Properties predicted by machine learning:

When K2LaBr5 (space group Pnma, No. 62) is calculated with ML-r2SCAN+rVV10 (remark: without LO-TO splitting), the top zone-centre optical mode is 174 cm^-1. When the In0.1875Al0.8125As0.125P0.875/Al0.4375Ga0.5625As0.75Sb0.25 interface grown on In0.9375Ga0.0625P(110) is calculated with ML-HSE06 with spin–orbit coupling (remark: this method failed a lab check), the ΔEc (Al0.4375Ga0.5625As0.75Sb0.25 relative to In0.1875Al0.8125As0.125P0.875) is 0.21 eV. When vacancy-mediated Cr self-diffusion in MnCr12 (space group Im-3, No. 204) (path: the easiest) is calculated with ML-r2SCAN on a learned potential's paths, the migration energy is 1.22 eV. When CuZn(110) bonded to LiYF4(101) (scheelite type) is calculated with ML-r2SCAN+rVV10 (remark: this method failed a lab check), the reversible work per unit area to separate the interface into two free surfaces is 0.38 J/m². We ran ML-r2SCAN with HSE06 band edges on the NiAs2/ZnO(000-1) contact (remark: this method failed a lab check) and found that its barrier height ΦBn is 0.66 eV. When a film of R-3m MgAl2Se4(0001) on P4/nmm LaCuOS(101) is calculated with ML-r2SCAN+rVV10 (remark: this method failed a lab check), the work per unit area to separate the interface into two free surfaces is 0.40 J/m². We ran ML-r2SCAN+rVV10 on a film of Fm-3m Ar(100) on Cmcm AgCuS(110), fit 2 (remark: this method failed a lab check) and found that its work per unit area to separate the interface into two free surfaces is 0.13 J/m². When Y2Co (space group Imm2, No. 44) is calculated with ML-r2SCAN meta-GGA (remark: without LO-TO splitting), the top zone-centre optical mode is 183 cm^-1.